Surrogate-model predictions

Task: estimate the ML-HSE06 result for a defect pair of a C-for-O substitution and a Cr interstitial in o-hafnium dioxide in Pca21 (remark: shallow levels aren't counted).
Answer: transition level (6+/4+) above Ev 2.34 eV

Q: What does ML-estimated HSE06 give for a defect pair of a Mg-for-Mo substitution and a N-for-S substitution in molybdenite (molybdenum(IV) sulfide) in P63/mmc (remark: shallow levels aren't counted)?
A: The triple acceptor level (2-/3-) above Ev is 1.19 eV.

Task: estimate the ML-predicted HSE06 result for a defect pair of a Zn-for-C substitution and a F interstitial in 4H-carborundum (remark: shallow levels aren't counted).
Answer: triple acceptor level (2-/3-) above Ev 2.55 eV